Calculated results with some random noise added

approximate HSE06 hybrid DFT gives S(O)-Ta(Hf) in baddeleyite-type HfO2 (remark: the host may rearrange around S_O–Ta_Hf(+7); S_O–Ta_Hf(+7) may not be converged; the host may rearrange around S_O(+6); S_O(+6) may not be converged; a level of S_O–Ta_Hf may be missing) a binding energy (positive if they attract) (S_O(+6) + Ta_Hf(+1) → S_O–Ta_Hf(+7)) of -0.97 eV. approximate HSE06 hybrid DFT predicts that O(F)-F(i) in CaF2 in Fm-3m, No. 225 has a binding energy (positive if they attract) (between neutral defects) of 1.69 eV. approximate HSE06 hybrid DFT predicts that Be(Ga)-Be(Ga) in beta-Ga2O3 in C2/m, No. 12 (remark: the host may rearrange around Be_Ga–Be_Ga(+2)) has a binding energy (positive if they attract) (Fermi level at the host's own trapped hole's level) of -0.09 eV. approximate HSE06 hybrid DFT gives Ga(In)-Ge(In) in c-In2O3 a binding energy (positive if they attract) (Fermi level at the conduction band's bottom) of 0.14 eV.